Estimates for ideal, clean interfaces

formula	method	remark	work of separation W$_{sep}$ [J/m^2]
Co(100) (Fm-3m) on a CsICl$_{2}$(11-20) (R-3m) substrate	ML-predicted r²SCAN+rVV10	this method failed a lab check: work of separation	1.76